1. Ir<sub>4</sub>LaSi<sub>6</sub> [P-6m2, no. 187]: ML-r2SCAN meta-GGA lowest plasma frequency 1.97 eV
2. DyHfIN<sub>2</sub> [P3m1, no. 156]: an ML model of an independent-particle absorption spectrum (r²SCAN, shifted to G0W0's gap) refractive index at 589 nm 2.61
3. CsTlGeOSe<sub>2</sub> [P-1]: ML-r²SCAN+rVV10 shifted to the HSE06 gap onset of direct absorption at 1 per μm 2.96 eV
4. Cl<sub>2</sub>IK<sub>7</sub>O<sub>2</sub> [I4/mmm, no. 139]: ML-r²SCAN+rVV10 shifted to the HSE06 gap refractive index at 589 nm 1.66